{"compound": "ZrTaIr", "space_group": "Imma, #74", "method": "ML-DFT-r2SCAN", "shear modulus [GPa]": 92}
{"compound": "NdMoO4Br", "space_group": "P-1", "system": "Zr on Nd's site", "method": "ML-r2SCAN with HSE06 band edges", "remark": "further charges may be stable; 4f levels left out", "transition level above valence band (+1/0) [eV]": 2.06}
{"compound": "β-Al0.75In0.5Ga0.75O3/β-Al0.25In0.5Ga1.25O3 heterojunction on a (−201) β-Al0.25Ga1.75O3 substrate", "method": "an ML model of a dielectric-dependent hybrid + spin-orbit coupling", "remark": "this method failed a lab check", "electron barrier from the first layer into the second [eV]": -0.24}
{"compound": "mercury(II) molybdate", "space_group": "I41/a, #88", "system": "neutral missing oxygen atom, O-rich", "method": "ML-r2SCAN+U", "formation energy [eV]": 3.08}